# Neural-network predictions for materials that may not exist (not calculations)

| Crystal | Symmetry | Case | Method | Remark | Transition level ε(0/+) measured from the VBM [eV] |
|---|---|---|---|---|---|
| Sc3TlZn3Hg3S11 | P1 | S on Hg's site | ML-HSE06 | further charges may be stable | 0.62 |
| NaBeP | P4/nmm | interstitial Na | ML-DD-RSH-CAM | further charges may be stable | 2.35 |
| Ba3Sr3Sb2N2 | P63/mmc, #194 | lanthanum substituting for strontium (LaSr) | ML-r²SCAN+rVV10 with HSE06 band edges | further charges may be stable | 1.34 |
| zirconium diiodide | P21/m, #11 | tellurium substituting for iodine (TeI) | ML-DD-RSH-CAM | further charges may be stable | 0.05 |
| C10H8Br4O6Pb | C2/c, #15 | gold substituting for oxygen (AuO) | ML-DD-RSH-CAM | further charges may be stable | 2.31 |
| zinc metavanadate | C2/m, #12 | vanadium-on-zinc antisite defect | ML-DD-RSH-CAM | further charges may be stable | 2.89 |
| Cu2TiSe3 | C2/m, #12 | niobium substituting for titanium (NbTi) | ML-HSE06 | further charges may be stable | 0.44 |
| NaIn(SeO3)2 | Pnma, #62 | chlorine substituting for oxygen (ClO) | ML-r²SCAN with HSE06 band edges | further charges may be stable | 2.50 |
| ScAl3SnO8 | P213, #198 | manganese substituting for scandium (MnSc) | ML-r²SCAN with HSE06 band edges | further charges may be stable | 2.22 |
| ScGa3Sb4 | Cm | Sb on Ga's site | ML-HSE06 | further charges may be stable | 0.71 |
| NaLiHgSiTe4 | I-4, #82 | strontium substituting for sodium (SrNa) | ML-DD-RSH-CAM | further charges may be stable | 2.03 |
| C12H14AgN7O3 | C2/c, #15 | carbon-site vacancy (VC) | ML-HSE06 | further charges may be stable | 0.07 |